Cd<sub>4</sub>OF<sub>6</sub> (space group P4<sub>2</sub>/nmc) by ML-DFT-HSE06 → predicted energy gap 3.57 eV
AuInSe (space group Imma) by ML-DFT-HSE06 → predicted energy gap 0.35 eV
TaYO<sub>4</sub> (space group P2/c) by ML-DFT-HSE06 → predicted energy gap 5.74 eV
Ag<sub>2</sub>BaSrCl<sub>6</sub> (space group R3) by ML-DFT-HSE06 → predicted energy gap 4.16 eV
Ga<sub>2</sub>CdGeN<sub>4</sub> (space group Pmn2<sub>1</sub>) by ML-DFT-HSE06 → predicted energy gap 2.51 eV
Ga<sub>3</sub>Al<sub>3</sub>Ge<sub>4</sub>SO<sub>12</sub> (space group I-43m) by ML-DFT-HSE06 → predicted energy gap 4.25 eV
Ca6GaN5 (space group P63/mcm) by ML-evGW0 → predicted energy gap 1.92 eV
C<sub>8</sub>H<sub>18</sub>N<sub>2</sub>O<sub>12</sub>Ta<sub>2</sub>Ge<sub>2</sub> (space group P-1) by ML-DFT-HSE06 → predicted energy gap 5.42 eV
BiLiCl<sub>4</sub> (space group C2/c) by ML-DFT-HSE06 → predicted energy gap 4.54 eV
Ba2SnBiZn (space group P21/m) by ML-DFT-HSE06 → predicted energy gap 0.00 eV
Zn<sub>2</sub>CaO<sub>3</sub> (space group Pmn2<sub>1</sub>) by ML-G0W0 with spin-orbit coupling → predicted energy gap 3.70 eV
Al<sub>2</sub>CaGeO<sub>6</sub> (space group C2) by ML-DFT-HSE06 → predicted energy gap 5.82 eV